Formula  Space group  Method  Distance to the next valence band [eV]
monoclinic BaIn<sub>2</sub>O<sub>8</sub>Si<sub>2</sub>  C2/c  ML-r2SCAN meta-GGA  0.00